Predictions of a model fitted to DFT for real and hypothetical materials:

When MgSiAs2(100) covered by ZrB12(100), coincidence cell 2 is calculated with ML-r2SCAN+rVV10 with HSE06 band edges (remark: this method failed a lab check), the barrier height Φ_Bn is 1.0 eV.

We ran ML-r2SCAN+rVV10 with HSE06 band edges on SrSb2O6(11-20) covered by TiGa3(112) (remark: this method failed a lab check) and found that its barrier height Φ_Bn is 0.7 eV.

When rhombohedral InSe(0001) covered by Ni3Si(111) is calculated with ML-r2SCAN+rVV10 with HSE06 band edges (remark: this method failed a lab check), the barrier height Φ_Bn is -0.1 eV.

When Si3Ge(112) [diamond structure (110)] covered by VNi3(001) is calculated with ML-r2SCAN+rVV10 with HSE06 band edges (remark: this method failed a lab check), the barrier height Φ_Bn is 0.5 eV.

We ran ML-r2SCAN+rVV10 with HSE06 band edges on I4/mcm Zr2Ni(110) on F-43m BP(111)B (remark: this method failed a lab check) and found that its barrier height Φ_Bn is 0.9 eV.

We ran ML-r2SCAN+rVV10 with HSE06 band edges on BaBiO3(001) covered by PtSb(10-10) (remark: this method failed a lab check) and found that its barrier height Φ_Bn is 0.1 eV.

When rhombohedral Ga2O3(0001) covered by Mg(0001) is calculated with ML-r2SCAN+rVV10 with HSE06 band edges (remark: this method failed a lab check), the barrier height Φ_Bn is 0.3 eV.

When Cu2ZnSnSe4(100) covered by LaMg2(111) is calculated with ML-r2SCAN+rVV10 with HSE06 band edges (remark: this method failed a lab check), the barrier height Φ_Bn is -0.1 eV.

When Pm-3m VIr3(110) on Aea2 Si2CN4(100) is calculated with ML-r2SCAN+rVV10 with HSE06 band edges (remark: this method failed a lab check), the barrier height Φ_Bn is 3.2 eV.

We ran ML-r2SCAN+rVV10 with HSE06 band edges on AlP(110) covered by ScS(100) (remark: this method failed a lab check) and found that its barrier height Φ_Bn is 0.7 eV.

When Ba2NF(0001) covered by Ti(10-10) is calculated with ML-r2SCAN+rVV10 with HSE06 band edges (remark: this method failed a lab check), the barrier height Φ_Bn is 0.8 eV.

We ran ML-r2SCAN+rVV10 with HSE06 band edges on Pm-3m TaIr3(111) on P63/mmc K3Sb(10-10), fit 4 (remark: this method failed a lab check) and found that its barrier height Φ_Bn is 0.0 eV.

When BaHfN2(001) covered by TaN(10-10) (P-62m) is calculated with ML-r2SCAN+rVV10 with HSE06 band edges (remark: this method failed a lab check), the barrier height Φ_Bn is 0.1 eV.

When ZrGeO4(001) covered by tetragonal MoO2(100) is calculated with ML-r2SCAN+rVV10 with HSE06 band edges (remark: this method failed a lab check), the barrier height Φ_Bn is 2.4 eV.

When Pnma Ir3Si4(100) on P21/c HfO2(111) is calculated with ML-r2SCAN+rVV10 with HSE06 band edges (remark: this method failed a lab check), the barrier height Φ_Bn is 1.3 eV.

We ran ML-r2SCAN+rVV10 with HSE06 band edges on ZnTe(100) covered by hexagonal NbN(10-12), coincidence cell 2 (remark: this method failed a lab check) and found that its barrier height Φ_Bn is 1.2 eV.

When Ge(111) covered by NdSe(100), coincidence cell 2 is calculated with ML-r2SCAN+rVV10 with HSE06 band edges (remark: this method failed a lab check; 4f levels left out), the barrier height Φ_Bn is 0.8 eV.

When RbNdS2(10-14) covered by LaGa2(10-12) is calculated with ML-r2SCAN+rVV10 with HSE06 band edges (remark: this method failed a lab check; 4f levels left out), the barrier height Φ_Bn is 0.4 eV.

We ran ML-r2SCAN+rVV10 with HSE06 band edges on ZrOS(100) covered by FePt(001) (remark: this method failed a lab check) and found that its barrier height Φ_Bn is 0.9 eV.

When Ca2V2O7(001) covered by MoP(10-11) is calculated with ML-r2SCAN+rVV10 with HSE06 band edges (remark: this method failed a lab check), the barrier height Φ_Bn is 0.7 eV.

When FeP2(001) covered by NiSi(111) is calculated with ML-r2SCAN+rVV10 with HSE06 band edges (remark: this method failed a lab check), the barrier height Φ_Bn is 0.8 eV.

We ran ML-r2SCAN+rVV10 with HSE06 band edges on cubic CuI(110) covered by Er(10-10) (remark: this method failed a lab check; 4f levels left out) and found that its barrier height Φ_Bn is 1.1 eV.

We ran ML-r2SCAN+rVV10 with HSE06 band edges on Pm-3m Sr3SnO(110) on Fm-3m ThO2(111) (remark: this method failed a lab check) and found that its barrier height Φ_Bn is 0.8 eV.

We ran ML-r2SCAN+rVV10 with HSE06 band edges on ScAlN2(110) [wurtzite (10-10)] covered by Fe(110) (remark: this method failed a lab check) and found that its barrier height Φ_Bn is 1.8 eV.